Estimates, from a fitted model

ML-estimated formation enthalpy [eV/atom]
Rb2ScF5 = -3.68
AgSeF5 = -1.57
RbGd2BrO6 = -2.25
RbAgMoO4 = -1.72
Na3Mg3P2N3O17 = -1.85
GdCo0.85Mn0.15O2.968 = -2.63
HPt (#225) = 0.09
Ta2As = -0.46
BaIr5 = -0.07
SbPt3 = -0.33
Se0.94Te0.06 = 0.02
YbSnBr5 = -1.49
SrCl3F3 = -1.98
AuGe3 = 0.04
BaMg(SnO3)2 = -2.50
Be2Ge = -0.09
Co2O4S = -1.36
Ho2CO5 = -3.16
CdPt = -0.38
CuNaS2 = -0.66
V4Ge (P63/mmc) = -0.31
Hg3Sb (R-3) = 0.01
Ba3GaBr9 = -2.15
Sr6Cd3Si3Mo2O21 = -2.74